Au3In on top of SiGe(100)
functional: ML-r2SCAN with HSE06 band edges
remark: this method failed a lab check
ΦBn: 0.84 eV

Os on top of ZnO(10-10)
functional: ML-r2SCAN with HSE06 band edges
remark: this method failed a lab check
ΦBn: 0.26 eV

TaN on top of Ge(100)
functional: ML-r2SCAN with HSE06 band edges
remark: this method failed a lab check
ΦBn: 0.71 eV

PdSn on top of 4H-SiC(000-1)
functional: ML-r2SCAN with HSE06 band edges
remark: this method failed a lab check
ΦBn: 1.40 eV

Hf2Au on Ga2AsP(001)
functional: ML-r2SCAN with HSE06 band edges
remark: this method failed a lab check
ΦBn: 0.84 eV

ZrAl3 on top of H-terminated diamond(111)
functional: ML-r2SCAN with HSE06 band edges
remark: this method failed a lab check
ΦBn: 4.72 eV

MgIr2 on top of AlGaN2(000-1)
functional: ML-r2SCAN with HSE06 band edges
remark: this method failed a lab check
ΦBn: 2.06 eV

Pt3Te4 on top of diamond(100)
functional: ML-r2SCAN with HSE06 band edges
remark: this method failed a lab check
ΦBn: 4.23 eV